Provenance: each value below was estimated by a machine-learned model emulating the named method, and none was calculated or measured. Some random noise has been added.

The work of separation (relaxed separated slabs minus the joined interface, per unit area, with the impurity on its preferred side) for Cu(001) in contact with YOF(0001) (rhombohedral oxyfluoride structure) across an interface containing 2.7e14 atoms/cm² of B (remark: not checked against measurements), according to ML-predicted r2SCAN, is 0.12 J/m².
Property: interfacial work of separation; system: a film of AgMg(110) on ScB2(10-11) (aluminium diboride structure) with 3.6 atoms of C per square nanometre at the interface (remark: this method has passed no lab check, and failed one on pairs that react); ML-predicted r2SCAN+rVV10 value: 2.1 J/m².
For reference, the ML-predicted r2SCAN relaxed work of separation (cost per unit area of detaching the film, with the impurity on the more favourable face) for Sb(0001) in contact with TaSi2(10-11) (C40 structure) across an interface containing H at an areal density of 12.2 nm^-2 (remark: not checked against measurements) is about 0.0 J/m².
In the case of a film of Mo(110) on LaAlO3(10-14) (rhombohedral perovskite structure) with O at 9.9 atoms per nm² at the interface (remark: this method failed a lab check: a work of adhesion's change between two substrates), the relaxed work of separation from ML-predicted r2SCAN+rVV10 is 1.77 J/m².
Property: film-substrate work of separation (including relaxation, with the impurity remaining on the surface where it is more stable); system: Si3N4(0001) (β-silicon nitride structure) coated with Pt(001), with Cl at 10.7 atoms per nm² at the boundary (remark: not checked against measurements); ML-predicted r2SCAN value: about 0.95 J/m2.
In this work, the work of separation (relaxed separated slabs minus the joined interface, per unit area, with the impurity on its preferred side) for Mo(110)/KCl(001) (rock salt structure) with 12.3 Si atoms per square nanometre between film and substrate (remark: not checked against measurements) at the ML-predicted r2SCAN level is about 0.20 J/m2.
The ML-predicted r2SCAN result for the relaxed work of separation (impurity left on the energetically preferred surface) of the CoAl(110)/Mo-ended A15-type Mo3Si(001) boundary decorated with 9.1 B atoms per square nanometre (remark: not checked against measurements) is 3.6 J/m².
Estimated relaxed work of adhesion for the Ir(001)/Bi2O3(010) (bismite structure) junction incorporating H at a coverage of 1/4 ML (remark: not checked against measurements) (ML-predicted r2SCAN): about 0.7 J/m².
Within the ML-predicted r2SCAN approximation, the relaxed separation work for Mo(110) on Mo-ended Mo2B(001) (CuAl2 structure) with 13.1 Mn atoms per square nanometre where the two meet (remark: not checked against measurements) takes the value about 5.52 J/m2.
For a system consisting of an overlayer of Ru(0001) on Ga-ended Ti2GaC(0001) (211 MAX structure) with Cl at a coverage of 0.56 ML at the buried interface (remark: not checked against measurements), the ML-predicted r2SCAN work of separation after relaxation is 0.50 J/m².
